At the ML-PBE0 level, Ga at the Zr position (Ga(Zr)) in zircon (ZrSiO4) (remark: further charges may be stable) shows an acceptor level (0/-1) above Ev of 1.19 eV.